At the ML-r2SCAN shifted to the HSE06 gap + SOC level, CdAs3Pb2O6F3 (P42/nnm) shows a birefringence Δn at 589 nm of 0.031.

At the ML-r2SCAN+U shifted to the HSE06 gap level, Ag5TaO5 (silver tantalum oxide) (No. 12) shows a birefringence Δn at 589 nm of 0.30.

According to ML-r2SCAN+rVV10 shifted to the HSE06 gap, BaPbSiS4 (No. 35) has a birefringence Δn at 589 nm of 0.091.

At the ML-r2SCAN+rVV10 shifted to the HSE06 gap level, YInSe3 (yttrium indium selenide) (No. 40) shows a birefringence Δn at 589 nm of 0.236.

According to ML-r2SCAN+U+rVV10 shifted to the HSE06 gap, GaFe3AsI4O4 (No. 115) has a birefringence Δn at 589 nm of 0.25.

At the ML-r2SCAN+U shifted to the HSE06 gap level, lanthanum nickel manganite (La2NiMnO6) (No. 148) shows a birefringence Δn at 589 nm of 0.049.

According to ML-r2SCAN+rVV10 shifted to the HSE06 gap, C36H20N10O10Zr2 (No. 2) has a birefringence Δn at 589 nm of 0.53.

According to ML-r2SCAN shifted to the HSE06 gap, KNaIn2O4 (potassium sodium indium oxide) (No. 166) has a birefringence Δn at 589 nm of 0.077.

At the ML-r2SCAN shifted to the HSE06 gap level, K4Ce2GeH4O10 (C2/m) shows a birefringence Δn at 589 nm of 0.072.

At the ML-r2SCAN+rVV10 shifted to the HSE06 gap level, C9H13Cl2N3As (No. 2) shows a birefringence Δn at 589 nm of 0.29.

According to ML-r2SCAN+U shifted to the HSE06 gap, Zn2O3F (No. 63) has a birefringence Δn at 589 nm of 0.29.

According to ML-r2SCAN+U shifted to the HSE06 gap, Cr3O5 (P2/c) has a birefringence Δn at 589 nm of 0.73.

At the ML-r2SCAN+rVV10 shifted to the HSE06 gap level, Si14H28N2O4 (No. 4) shows a birefringence Δn at 589 nm of 0.043.

According to ML-r2SCAN+U shifted to the HSE06 gap, PbSnF6 (lead tin fluoride) (No. 148) has a birefringence Δn at 589 nm of 0.0099.

According to ML-r2SCAN+U+rVV10 shifted to the HSE06 gap, RaSr3CdGe3I16 (No. 2) has a birefringence Δn at 589 nm of 0.079.

According to ML-r2SCAN shifted to the HSE06 gap, Cs2Eu(SeO3)2 (No. 42) has a birefringence Δn at 589 nm of 0.104.

At the ML-r2SCAN+rVV10 shifted to the HSE06 gap level, (Sr2H6)(HPO3F)2 (C2/c) shows a birefringence Δn at 589 nm of 0.031.

At the ML-r2SCAN+rVV10 shifted to the HSE06 gap level, YPTeS3 (No. 2) shows a birefringence Δn at 589 nm of 0.42.

At the ML-r2SCAN shifted to the HSE06 gap level, CsGdMo2O8 (cesium gadolinium molybdenum oxide) (No. 13) shows a birefringence Δn at 589 nm of 0.041.

According to ML-r2SCAN shifted to the HSE06 gap, K2BaSrTa2O8 (No. 107) has a birefringence Δn at 589 nm of 0.064.

At the ML-r2SCAN shifted to the HSE06 gap level, Ag3SbS3 (Cmc21) shows a birefringence Δn at 589 nm of 0.237.

According to ML-r2SCAN+rVV10 shifted to the HSE06 gap, ErBrF8 (No. 2) has a birefringence Δn at 589 nm of 0.133.

According to ML-r2SCAN+rVV10 shifted to the HSE06 gap, C32H30Rh2N2O10 (No. 2) has a birefringence Δn at 589 nm of 0.63.

At the ML-r2SCAN shifted to the HSE06 gap level, AgY3O4 (silver yttrium oxide) (No. 61) shows a birefringence Δn at 589 nm of 0.98.